Read every value below as a machine-learned estimate of what the stated method would give, not as a calculation or measurement. Some random noise has been added.

The ML-predicted r2SCAN number for the best-site segregation energy (interface minus semiconductor interior) of the Mg-on-Ge substitution at the Sr/Ge(111) interface (remark: an idealized interface) is -0.5 eV.
The ML-predicted r2SCAN value of the segregation energy for the C_Si substitutional defect at the WB/Si(110) interface (remark: an idealized interface) is -0.67 eV.
We report the ML-predicted r2SCAN bulk-to-interface transfer energy (dopant energy at the best interface site minus that in the semiconductor) for P substituting for Si at the interface of Si(001) with an overlayer of ZrAg (relaxed from COD 1509569) (remark: an idealized interface) as -1.6 eV.
In this work, the interface segregation energy (referenced to the dopant inside the semiconductor, negative if the best interface site attracts it) for the Ag interstitial in the interfacial region of Sr5Si3/SiGe(001) (remark: an idealized interface) at the ML-predicted r2SCAN level is -2.5 eV.
In the case of the W_i defect placed at the Al (fcc)-on-Si(110) interface (remark: an idealized interface), the interfacial segregation energy (energy at the preferred interface site, taking the semiconductor interior as zero) from ML-predicted r2SCAN is -3.5 eV.
In this work, the bulk-to-interface transfer energy (dopant energy at the best interface site minus that in the semiconductor) for Zn at an interstitial site in the interfacial region of amorphous Sn0.6Zn0.4O1.6/Si(001) (remark: an idealized interface; a learned potential made the glass) at the ML-predicted r2SCAN level is about -2.17 eV.
System: interstitial C placed at the YRh5-on-Si(110) interface (remark: an idealized interface); functional: ML-predicted r2SCAN; interfacial segregation energy: -2.18 eV.
Based on ML-predicted r2SCAN, the dopant segregation energy (best interface site relative to the semiconductor interior, negative if the interface is preferred) for the Hf5Si3/Ge(001) heterointerface hosting the Ni interstitial (remark: an idealized interface) is estimated at about -1.7 eV.
For the Hf2Ga3/Si(110) interface with a single In atom replacing Si (remark: an idealized interface), we find the ML-predicted r2SCAN segregation energy (dopant energy at the best interface site minus that inside the semiconductor) to be -1.9 eV.
The ML-predicted r2SCAN data give the segregation energy per atom (most stable interface position minus a position inside the semiconductor) for the TiNi2Ga/Si(001) interface with an extra Zr atom between lattice sites (remark: an idealized interface) as -1.95 eV.
Q: What is the ML-predicted r2SCAN interfacial segregation energy (energy at the preferred interface site, taking the semiconductor interior as zero) for an extra Cl atom between lattice sites at the buried interface of HfGa2-covered Ge(001) (remark: an idealized interface)? A: -2.41 eV.
The segregation energy (minimum dopant energy over interface sites minus its energy within the semiconductor) obtained with ML-predicted r2SCAN for Mg at a site normally held by Si where PtSi (MnP type) meets SiGe(110) (remark: an idealized interface) is -2.2 eV.
